Machine-learned estimates follow: all values approximate what the named method would give, and none is a calculation or measurement. Some random noise has been added.

For the pair binding energy (neutral charge states, negative if unbound) for the Cu interstitial adjacent to vanadium occupying one Si site in Si (Fd-3m), the surrogate HSE06 value is 0.86 eV.
The surrogate HSE06 prediction for the neutral complex binding energy of Zr at an interstitial site immediately neighbouring a substitutional Sn atom in germanium is 0.09 eV.
Note on one Ag atom in an interstitial position and a substitutional Cr atom in adjacent positions in the Si (Fd-3m) lattice: neutral binding energy (referenced to the two isolated neutral defects, positive if pairing is favoured) with surrogate HSE06 is 3.13 eV.
For the pairing energy (isolated neutral defects minus neutral pair, positive if bound) of SiGe, ordered as zinc blende (the real alloy is random) with Ta occupying one Ge site sitting right next to F occupying one Si site, surrogate HSE06 yields 2.5 eV.
The surrogate HSE06 result for the capture energy (drop in energy on adding one neutral interstitial to the neutral cluster) of the Zr interstitial added to a vacancy decorated with three Bi on adjacent substitutional sites in silicon is 1.5 eV.
Surrogate HSE06 puts the interstitial trapping energy (energy before capture minus energy after, neutral charge states throughout) for a vacancy with four N on neighbouring lattice sites in silicon with one Nb atom in an interstitial position attached at -0.1 eV.
We consider SiGe with substitutional Re on the Ge site sitting right next to a single Be atom replacing Ge, for which the surrogate HSE06 defect binding energy (pair and separate parts all uncharged, positive means bound) is about 0.0 eV.
Entry for the first-neighbour pair formed by an interstitial Mn atom and the Mg-on-Ge substitution in germanium: surrogate HSE06 pair binding energy (energy of the isolated neutral defects minus that of the neutral pair) = 2.2 eV.
For the vacancy-centred CAlV cluster in Si (Fd-3m), the surrogate HSE06 total binding energy (energy released on assembling the neutral cluster from isolated neutral defects) is 1.52 eV.
Next is interstitial Ti bound to the BiV complex in silicon, where surrogate HSE06 puts the trap binding energy (last interstitial only, all species neutral, positive if trapped) at about 2.52 eV.
For a vacant site bordered by three Se and one S in substitutional positions in germanium, the total binding energy (neutral cluster relative to all its separate neutral parts, positive if bound) at the surrogate HSE06 level of theory is 8.8 eV.
The short answer is that the surrogate HSE06 interstitial binding energy (relative to the existing neutral cluster and a distant neutral interstitial, positive if bound) for one Fe atom in an interstitial position attached to the As2V complex in Ge is 3.6 eV.
For a system consisting of a pair of adjacent defects in SiGe (F-43m) comprising Mg substituting for Si and S on the Si sublattice, the surrogate HSE06 association energy (energy released on pairing, with all species neutral) is 1.7 eV.
Surrogate HSE06 | the defect in germanium made by adding an interstitial Zr atom to a single SnV defect (remark: all defects neutral) | interstitial trapping energy | 2.6 eV
In this work, the pair stabilization energy (energy saved by combining two neutral defects into a neutral complex) for an extra Li atom between lattice sites and substitutional Na in adjacent positions in the Si lattice at the surrogate HSE06 level is 1.8 eV.
If surrogate HSE06 is used for a complex of an extra Ru atom between lattice sites and substitutional Cd at nearest-neighbour separation in Si, the resulting binding energy (neutral pair relative to its separate neutral parts, positive if bound) is about 2.1 eV.
Based on surrogate HSE06, the pairing energy (isolated neutral defects minus neutral pair, positive if bound) for the nearest-neighbour pair of the Cr-on-Ge substitution and the Mn_Ge substitutional defect in SiGe, ordered as zinc blende (the real alloy is random) is estimated at 0.61 eV.
